Im-3m W(110) on Immm Sr2PdO3(001) by ML-r2SCAN+rVV10 with HSE06 band edges (remark: this method failed a lab check) -> n-type barrier height 0.57 eV
cubic zinc telluride (100) contacted by tetragonal titanium trialuminide (112) by ML-r2SCAN+rVV10 with HSE06 band edges (remark: this method failed a lab check) -> n-type barrier height 1.40 eV
hexagonal boron nitride (0001) contacted by tetragonal yttrium disilicide (001) by ML-r2SCAN+rVV10 with HSE06 band edges (remark: this method failed a lab check) -> n-type barrier height 2.95 eV
half-Heusler TaRuSb(110) contacted by tetragonal HfSiS(001) by ML-r2SCAN+rVV10 with HSE06 band edges (remark: this method failed a lab check) -> n-type barrier height 0.71 eV